Machine-learning estimates, not calculations

α-Al2O3, vacancy on the Al sublattice directly beside substitutional As on the O site by ML-estimated HSE06 (remark: shallow levels aren't counted) => thermodynamic +2/+1 level above the valence band 2.43 eV
α-quartz SiO2, complex of arsenic in place of one silicon atom and boron at a silicon site by ML-predicted HSE06 => binding energy at E_F = the valence band's top 0.01 eV
monoclinic HfO2 in P21/c, nearest-neighbor pair of interstitial O and an extra, interstitial Cu atom by ML-HSE06 => binding energy of the complex formed via Cu_i(+2) + O_i(+1) → Cu_i–O_i(+3) -0.01 eV
HfZrO4 in Pc, magnesium replacing a hafnium atom beside germanium substituting for hafnium, an ordered alloy by estimated HSE06 => binding energy of the pair in charge state -4 -0.26 eV